Estimates from a network trained on simulations for materials that may not exist (not first-principles results):

Calculations on a-Zr0.8Al0.2Se1.38N0.35 on a gallium nitride substrate with ML-r²SCAN with hybrid band edges (remark: a learned potential made the glass; this method failed a lab check) yield a conduction-band offset ΔE_c (Zr0.8Al0.2Se1.38N0.35 minus GaN) of 0.68 eV.
Calculations on ordered Ba0.25Ca1.75SnS3 (C2) with ML-r²SCAN yield an average linear thermal expansion coefficient at 300 K of 15.8 ppm/K.
With ML-r²SCAN, we obtain for KCe2NbBr2N4 (Ccce) an ion-clamped dielectric constant (r²SCAN) of 6.39.
With ML-r²SCAN, we obtain for SnGeSi2 (I-42d) (at 300 K) an isotopically pure κ_ph of 70 W/m·K.
Calculations on Ti9CdSn3C5 (R-3m) with ML-r²SCAN yield an ω_p of 3.49 eV.
With ML-r²SCAN, we obtain for amorphous H28Fe40B18Ga14 (remark: a learned potential made the glass) a per-atom formation energy of 0.06 eV per atom.
Calculations on the (010) surface of Ta3GaC (Cmcm) with ML-r²SCAN yield a r²SCAN ΔE_ads(H) of -1.12 eV.
Calculations on β-Al0.25In0.25Ga1.5O3/β-AlGaO3 on β-Al0.5Ga1.5O3(−201) with an ML model of a dielectric-dependent hybrid + SOC (remark: this method failed a lab check) yield a barrier height for electrons going from β-Al0.25In0.25Ga1.5O3 to β-AlGaO3 of 0.78 eV.
Calculations on Ti9Se2(010) (Pbam)/dicalcium aluminate (010) (Ima2) with ML-r²SCAN+rVV10 with HSE06 band edges (remark: this method failed a lab check) yield a Schottky barrier Φ_n of 1.26 eV.
With ML-PBEsol, we obtain for Ba15TeHfO3(SeO3)15 (P1) an E_f of -1.93 eV per atom.
Calculations on Sr3Mg2Zn11AgIr (Cmmm) with ML-r²SCAN yield an E_f of -0.20 eV per atom.
Calculations on melt-quenched amorphous Si0.97Al0.03O1.985 with ML-r²SCAN+rVV10 (remark: a learned potential made the glass) yield a per-atom formation energy of -2.97 eV per atom.
Calculations on the dilute limit of Bi doping in La (P63/mmc) with ML-r²SCAN yield an E_sol relative to the pure solute element of -2.14 eV.
Calculations on F on Te's site in GaTeI (Pbca) with an ML model of the study of a defect (r²SCAN+rVV10, against HSE06's band edges, with one trapped carrier's self-interaction removed) (remark: further charges may be stable) yield a defect formation energy at mid-gap under the most favorable growth conditions of 1.62 eV.
With ML-r²SCAN+rVV10, we obtain for melt-quenched amorphous Hf0.41Si0.34Pb0.25O1.75 (remark: a learned potential made the glass) a Young's modulus of 73 GPa.
With ML-r²SCAN+rVV10, we obtain for melt-quenched amorphous Ge0.7Ta0.3O2.15 (remark: a learned potential made the glass) a mass density (ρ) of 4.98 g/cc.